Estimates, from a fitted model

# ML-estimated bulk modulus [GPa]; ML-estimated formation enthalpy [eV atom⁻¹]
Sm₁.₆Bi₀.₄Ir₂O₇ is 192 -2.05
Cd3BaTe4 is 31.4 -0.85
HfAsRh is 185 -1.07
CrNbTi is 169 -0.04
CuPbO₃ is 54 -0.86
Re2SnC is 229 0.07
hexagonal La₀.₈₅Tb₀.₁₅ (P6₃/mmc, No. 194) is 28.5 -0.04
K2Cl6O is 11.7 -1.06